Output of a DFT surrogate for real and hypothetical materials (not calculations)

Within ML-r²SCAN, SrY6ScIn6 (No. 139) is found to have a r2SCAN plasma frequency of 2.50 eV.